Estimated by a model fitted to DFT

4H-SiC, Al on Si's site next to Hf on C's site by ML-HSE06 (remark: shallow levels aren't counted) -> transition level below conduction band (+2/+1) 2.71 eV